All results below come from a machine-learned surrogate that estimates what the named method would give; none is a calculation or measurement. Some random noise has been added.

The ML-DFT-r2SCAN data give the film-substrate work of separation (including relaxation, with the impurity remaining on the surface where it is more stable) for TaN-terminated Ta2N(-12-11) (ε-Fe2N structure) covered first with 9.8 Cl atoms per square nanometre and then with Li(110) (remark: not checked against measurements) as 0.8 J m-2.
In the case of Cu(001)/TiSi-terminated Ti5Si3(0001) (Mn5Si3 structure) with S at a dose of 5.2e14 cm^-2 between film and substrate (remark: not checked against measurements), the relaxed work of separation (cost per unit area of detaching the film, with the impurity on the more favourable face) from ML-DFT-r2SCAN is about 1.23 J m-2.
Q: What is the ML-DFT-r2SCAN impurity-modified work of separation for the Ta(110)/MoN(10-10) (δ-MoN structure) interface with B at 12.4 atoms per nm² (remark: not checked against measurements)? A: 2.2 J m-2.
For the Rh(111)/LiGaO2(010) (β-NaFeO2 structure) interface with B at 7.5 atoms per nm² (remark: not checked against measurements), ML-DFT-r2SCAN gives the relaxed work of adhesion as 2.7 J m-2.
Note on the W(110)/Hf-terminated SrHfO3(101) (orthorhombic perovskite structure) stack with 9.0 atoms of Cr per square nanometre between the layers (remark: not checked against measurements): relaxed work of separation (cost per unit area of detaching the film, with the impurity on the more favourable face) with ML-DFT-r2SCAN is 1.8 J m-2.
